Rough figures, taken from calculations and perturbed at random.

The approximate r2SCAN+rVV10 with HSE06 band edges result for the Ev(bottom layer) - Ev(top layer) of 1L-gallium selenide/1L-molybdenum sulfide selenide (remark: this method failed a lab check: barrier for holes) is about 0.44 eV.
Applied to 1L-molybdenum disulfide/1L-phosphorene (remark: this method failed a lab check: barrier for holes), approximate r2SCAN+rVV10 with HSE06 band edges gives the Ev(bottom layer) - Ev(top layer) as about 0.69 eV.
Entry for 1L-PtSeS/1L-WSi2N4 (remark: this method failed a lab check: barrier for holes): approximate r2SCAN+rVV10 with HSE06 band edges Ev(bottom layer) - Ev(top layer) = about 1.13 eV.
Approximate r2SCAN+rVV10 with HSE06 band edges Ev(bottom layer) - Ev(top layer) for 1L-phosphorene/1L-antimonene (remark: this method failed a lab check: barrier for holes): about 0.20 eV.
If approximate r2SCAN+rVV10 with HSE06 band edges is used for 1L-MoxW1−xTe2 (x = 0.5)/1L-PtSTe (remark: this method failed a lab check: barrier for holes), the resulting Ev(bottom layer) - Ev(top layer) is 0.32 eV.
The Ev(bottom layer) - Ev(top layer) that approximate r2SCAN+rVV10 with HSE06 band edges assigns to WS2 on Sb2Te2Se (remark: this method failed a lab check: barrier for holes) is about 0.7 eV.
The approximate r2SCAN+rVV10 with HSE06 band edges Ev(bottom layer) - Ev(top layer) for 1L-hafnium trisulfide/1L-Bi2Te2S (remark: this method failed a lab check: barrier for holes) is about 1.11 eV.
For 1L-In2Se3-tet/1L-germanium monosulfide (remark: this method failed a lab check: barrier for holes), the Ev(bottom layer) - Ev(top layer) expected from approximate r2SCAN+rVV10 with HSE06 band edges is about -0.1 eV.
As for Mo0.25W0.75S2 on PtS2 (remark: this method failed a lab check: barrier for holes), the Ev(bottom layer) - Ev(top layer) with approximate r2SCAN+rVV10 with HSE06 band edges comes out at about -0.62 eV.
